Neural-network predictions for possibly hypothetical materials (not simulated directly).

When OsSi2P4 (P1) (at 300 K) is calculated with ML-r²SCAN, the isotopically pure lattice thermal conductivity is 36 W/(m K).

We ran ML-r²SCAN on trigonal KAsSO6 (P-31c, #163) and found that its mean lattice thermal conductivity with one isotope of each element at 300 K by the Boltzmann equation in r2SCAN is 9 W/(m K).

We ran ML-r²SCAN on tetragonal Sr3Y2O6 (I4/mmm, #139) and found that its mean lattice thermal conductivity with one isotope of each element at 300 K by the Boltzmann equation in r2SCAN is 2.1 W/(m K).

When rhombohedral Mn3PbS8 (R-3m, #166) (absolute temperature 300 K) is calculated with ML-r2SCAN+rVV10, the isotopically pure lattice thermal conductivity is 13 W/(m K).